Estimated by a model fitted to DFT

ML-predicted r2SCAN+rVV10 predicts that the AlTaO₄(010)/SnSe₂(0001) interface has a work of separation of 0.43 J/m².
ML-predicted r2SCAN+rVV10 gives I41/amd Mg2NF(001) on I-4 Cu2ZnSnSe4(100) a work of separation of 0.37 J/m².
ML-predicted r2SCAN+rVV10 predicts that P4/nmm Bi2OS2(001) on R-3m CdCN2(01-12) has a work of separation of 0.42 J/m².
ML-predicted r2SCAN+rVV10 predicts that an Al(001) coating on lithiophosphate-structured Li₃PO₄(110) (remark: this method failed a lab check: a work of adhesion's change between two substrates) has a work of separation of 0.36 J/m².